Estimates for ideal, clean interfaces

compound	functional	remark	work of separation W_sep [J/m2]
ZrGe2(021)/Ti5Si3(10-11) stack	ML-estimated r²SCAN+rVV10	-	3.03
Fm-3m YB12(110) on Pm-3m Sc3InN(100)	ML-estimated r²SCAN+rVV10	-	3.62
Ru7B3(0001)/TiAl(101) stack	ML-estimated r²SCAN+rVV10	-	5.36
BaF2(111)/GeSe(001) stack	ML-estimated r²SCAN+rVV10	-	0.19
NiSb(0001)/Ni2Si(101) stack	ML-estimated r²SCAN+rVV10	-	3.65
BaZrO3(100)/SrAgP(10-10) stack	ML-estimated r²SCAN+rVV10	-	0.88
PdGa(111)/La2O2Se(0001) stack	ML-estimated r²SCAN+rVV10	this method failed a lab check: work of separation	1.29
AgMg(110) on top of LaPO4(001)	ML-estimated r²SCAN+rVV10	this method failed a lab check: a work of adhesion's change between two substrates	0.76
La2BiO2(103)/TiO(001) stack	ML-estimated r²SCAN+rVV10	-	1.93
Fm-3m KI(100) on Fm-3m PbTe(100)	ML-estimated r²SCAN+rVV10	-	0.22
NiSb(10-11)/TaRuSb(100) stack	ML-estimated r²SCAN+rVV10	this method failed a lab check: work of separation	2.84
F-43m InP(111)B on P-3m1 BaMg2Bi2(0001)	ML-estimated r²SCAN+rVV10	-	1.27